The point defect Li_{Hg} in cubic HgSc2Se4 (No. 227) (in the growth that favours it most) was studied in ML-r²SCAN with HSE06 band edges (remark: further charges may be stable), where its formation energy (charge 0, Fermi level at VBM) equals 0.70 eV.

Within ML-r²SCAN with HSE06 band edges, the point defect Cl_{O} in hexagonal In3PO4 (No. 173) (in the growth that favours it most) (remark: further charges may be stable) is found to have a formation energy (charge 0, Fermi level at VBM) of 2.05 eV.